Machine-learning estimates, not calculations

With surrogate r2SCAN+rVV10, we obtain for P-6m2 MoC(11-20)/Pmn2_1 Ag3PS4(010) (remark: this method failed a lab check: work of separation) a work per unit area to separate the interface into two free surfaces of 1.93 J/m².
Calculations on Fm-3m Cu(100) on P-31m CaSb2O6(11-20) with surrogate r2SCAN+rVV10 (remark: this method failed a lab check: work of separation) yield a work per unit area to separate the interface into two free surfaces of 1.82 J/m².
With surrogate r2SCAN+rVV10, we obtain for P6_3/mmc CrSb(10-10)/P6/mmm LaCu2(10-11) a work per unit area to separate the interface into two free surfaces of 1.88 J/m².
Calculations on Im-3m W(111)/Pm-3m ZrRu(110) with surrogate r2SCAN+rVV10 yield a work per unit area to separate the interface into two free surfaces of 4.22 J/m².
Calculations on P63/mmc V2AlC(0001) on R-3c Ti2O3(0001) with surrogate r2SCAN+rVV10 yield a work per unit area to separate the interface into two free surfaces of 3.2 J/m².
Calculations on Fm-3m VN(100)/P6_3/mmc BaAgSb(0001) with surrogate r2SCAN+rVV10 (remark: this method failed a lab check: work of separation) yield a work per unit area to separate the interface into two free surfaces of 0.47 J/m².
With surrogate r2SCAN+rVV10, we obtain for Pnma SrSnO3(001)/Pna2_1 BiInO3(100) a work per unit area to separate the interface into two free surfaces of 2.57 J/m².
With surrogate r2SCAN+rVV10, we obtain for P4/mbm V3B2(201)/Imma NiFe2O4(100) [spinel (110)] (remark: this method failed a lab check: work of separation) a work per unit area to separate the interface into two free surfaces of 3.13 J/m².